Estimated by a model fitted to DFT

monoclinic HfO2, Ta on Hf's site next to interstitial Na | surrogate HSE06 (remark: shallow levels aren't counted) | (+1/0) level measured from the valence band maximum 4.81 eV